ML-DFT-r2SCAN gives Ga8In in I4/mmm a hyperbolic bandwidth of 0.000 eV.

ML-DFT-r2SCAN predicts that Ba2GaIr4Ge3 in P-4m2 has a hyperbolic bandwidth of 0.000 eV.

ML-DFT-r2SCAN predicts that Sc2Hf2Ga in Cmmm has a hyperbolic bandwidth of 0.000 eV.

ML-DFT-r2SCAN gives Fe3ZrNi2 in Amm2 a hyperbolic bandwidth of 0.000 eV.